Calculated results with some random noise added

With approximate HSE06 hybrid DFT, we obtain for the Cl$_{O}$–V$_{Al}$ center in alpha-Al$_{2}$O$_{3}$ (#167) (remark: Cl_O–v_Al can rearrange into a lower defect; v_Al can rearrange into a lower defect) a pair binding energy (positive if bound) for (Cl$_{O}$–V$_{Al}$)′′ from Cl$_{O}^{•}$ + V$_{Al}$′′′ of 3.02 eV.
With approximate HSE06 hybrid DFT, we obtain for the F$_{O}$–N$_{O}$ center in hexagonal La$_{2}$O$_{3}$ (remark: the host may rearrange around F_O–N_O(+6); F_O–N_O(+6) may not be converged; the host may rearrange around N_O(+5); N_O(+5) may not be converged) a pair binding energy (positive if bound) for (F$_{O}$–N$_{O}$)$^{••••••}$ from F$_{O}^{•}$ + N$_{O}^{•••••}$ of -0.53 eV.
Calculations on the Al$_{Ga}$–Ga$_{i}$ center in wurtzite GaN with approximate HSE06 hybrid DFT (remark: Al_Ga–Ga_i(+3) has rearranged away from the named sites) yield a pair binding energy (positive if bound) for (Al$_{Ga}$–Ga$_{i}$)$^{•••}$ from Al$_{Ga}^{×}$ + Ga$_{i}^{•••}$ of 0.16 eV.
With approximate HSE06 hybrid DFT, we obtain for the Ti$_{Hf}$–Y$_{Hf}$ center in o-HfO$_{2}$ (#29) a pair binding energy (positive if bound) for neutral pair from neutral constituents of -0.15 eV.
Calculations on the B$_{Si}$–Ge$_{Si}$ center in 4H-SiC with approximate HSE06 hybrid DFT yield a pair binding energy (positive if bound) for (B$_{Si}$–Ge$_{Si}$)$^{×}$ from B$_{Si}^{×}$ + Ge$_{Si}^{×}$ of -0.25 eV.
With approximate HSE06 hybrid DFT, we obtain for B on Be's site next to Li on Be's site in wurtzite BeO (P63mc) (remark: B_Be–Li_Be(-6) can rearrange into a lower defect; some electrons of B_Be–Li_Be(-6) may be the host's own; B_Be–Li_Be(-6) may not be converged; B_Be(-4) can rearrange into a lower defect; B_Be(-4) may not be converged) a pair binding energy (positive if bound) for (B$_{Be}$–Li$_{Be}$)′′′′′′ from B$_{Be}$′′′′ + Li$_{Be}$′ + e⁻ of -1.66 eV.
With approximate HSE06 hybrid DFT, we obtain for the Al$_{Zn}$–Sn$_{Zn}$ center in wurtzite ZnO (#186) a pair binding energy (positive if bound) for neutral pair from neutral constituents of 0.17 eV.
With approximate HSE06 hybrid DFT, we obtain for the H$_{i}$–O$_{i}$ center in diamond cubic Si (#227) a pair binding energy (positive if bound) for (H$_{i}$–O$_{i}$)′ from H$_{i}$′ + O$_{i}^{×}$ of 0.22 eV.
With approximate HSE06 hybrid DFT, we obtain for S on O's site next to interstitial F in α-quartz SiO2 (P3221) (remark: F_i can rearrange into a lower defect) a pair binding energy (positive if bound) for neutral pair from neutral constituents of 2.31 eV.
Calculations on the F$_{O}$–Mg$_{Zn}$ center in InGaZnO$_{4}$ (#10) (compositionally ordered alloy) with approximate HSE06 hybrid DFT yield a pair binding energy (positive if bound) for neutral pair from neutral constituents of -0.08 eV.
With approximate HSE06 hybrid DFT, we obtain for C on B's site next to N on B's site in h-BN (P63/mmc) (remark: N_B(+2) may not be converged) a pair binding energy (positive if bound) for Fermi energy at the valence band edge of -1.8 eV.
With approximate HSE06 hybrid DFT, we obtain for the N$_{Ge}$–P$_{Ge}$ center in alpha-Ge a pair binding energy (positive if bound) for Fermi energy at mid-gap of 1.26 eV.
Calculations on the N$_{O}$–Y$_{Zr}$ center in zircon-type ZrSiO$_{4}$ with approximate HSE06 hybrid DFT yield a pair binding energy (positive if bound) for (N$_{O}$–Y$_{Zr}$)′ from N$_{O}^{×}$ + Y$_{Zr}$′ of -0.25 eV.
With approximate HSE06 hybrid DFT, we obtain for the Mg$_{Si}$–P$_{Si}$ center in beta-Si$_{3}$N$_{4}$ a pair binding energy (positive if bound) for Fermi energy at the valence band edge of 0.55 eV.
With approximate HSE06 hybrid DFT, we obtain for the Li$_{Mg}$–V$_{Mg}$ center in periclase (MgO) (remark: the host may rearrange around Li_Mg–v_Mg(+1)) a pair binding energy (positive if bound) for (Li$_{Mg}$–V$_{Mg}$)$^{•}$ from Li$_{Mg}^{×}$ + V$_{Mg}^{•}$ of 1.45 eV.
Calculations on the F$_{O}$–La$_{Zr}$ center in ordered Hf$_{0.5}$Zr$_{0.5}$O$_{2}$ (#7) (compositionally ordered alloy) with approximate HSE06 hybrid DFT (remark: F_O–La_Zr(-2) has rearranged away from the named sites; the host may rearrange around F_O–La_Zr(-2)) yield a pair binding energy (positive if bound) for Fermi energy at the conduction band edge of 0.46 eV.